Surrogate-model predictions

wurtzite GaN, Cl on N's site next to Si on Ga's site; ML-estimated HSE06 (remark: shallow levels aren't counted); +3/+1 level relative to the VBM: 2.3 eV
anatase TiO2 [I41/amd], C at an O site paired with substitutional Sc on the Ti sublattice; estimated HSE06; Fermi-level-dependent binding energy at the host's own trapped hole's level: 0.32 eV
θ-Al2O3, Ag in interstitial configuration in charge state +2; ML-r2SCAN; migration barrier: 0.37 eV
monoclinic ZrO2 [P21/c], substitutional Hf on the Zr sublattice beside a Fe atom occupying a Zr site; ML-HSE06; binding energy of the -1 complex: -0.01 eV
rutile SnO2, Ta_Sn-Cu_i pair; ML-predicted HSE06; binding energy (positive if they attract) (Ta_Sn(+1) + Cu_i(+2) → Ta_Sn–Cu_i(+3)): -0.63 eV
ZnO, Ru interstitial carrying total charge +1, wurtzite; surrogate r2SCAN; rate-limiting migration barrier: 0.83 eV
rhombohedral perovskite LaAlO3, one K atom in an interstitial position immediately neighbouring one Cr atom in an interstitial position; surrogate HSE06 (remark: shallow levels aren't counted); thermodynamic +3/+2 level above the valence band: 2.55 eV
baddeleyite-type hafnia, vanadium at an interstitial site paired with F at an interstitial site; ML-HSE06; binding energy (positive if they attract) (F_i(0) + vanadium_i(+3) → F_i–vanadium_i(+3)): 0.22 eV
HfZrO4 [Pc], extra Mn atom between lattice sites and one Ge atom in place of a host Hf atom side by side, an ordered alloy; ML-estimated HSE06; binding energy of the complex formed via Ge_Hf(0) + Mn_i(+1) → Ge_Hf–Mn_i(+1): 0.91 eV
diamond-cubic Ge, S on Ge's site next to Te on Ge's site; surrogate HSE06; neutral complex dissociation energy: 1.67 eV
3C-SiC, substitutional Ti on the Si sublattice diffusing with a Si vacancy in the 0 charge state; ML-r2SCAN; migration barrier: 5.09 eV
diamond, one I atom in place of a host C atom with the B-on-C substitution as its nearest neighbour; surrogate HSE06; binding energy (attraction positive) for B_C(-1) + I_C(+2) → B_C–I_C(+1): 3.09 eV
wurtzite AlN, C substituting for Al next to a N_i interstitial; surrogate HSE06 (remark: shallow levels aren't counted); ε(+1/0) referenced to the valence band edge: 1.73 eV
tetragonal SnO, Sn replacing an O atom paired with Ti substituting for Sn; ML-estimated HSE06; binding energy associated with Sn_O(+4) + Ti_Sn(0) → Sn_O–Ti_Sn(+4): 0.67 eV
zinc-blende GaAs, Mg substituting for Ga beside a La atom occupying a Ga site; ML-estimated HSE06; Fermi-level-dependent binding energy at the conduction band's bottom: 0.02 eV
alpha-quartz SiO2, C_Si-Li_i complex; ML-HSE06; stabilization energy of the pair in C_Si(0) + Li_i(-1) + e⁻ → C_Si–Li_i(-2): 2.4 eV